Estimated by a model fitted to DFT

surrogate r2SCAN+rVV10 gives cubic LaNi$_2$(110) on antiperovskite K$_3$AuO(100) (remark: this method failed a lab check: work of separation) a work of separation per unit area of 1.5 J/m2.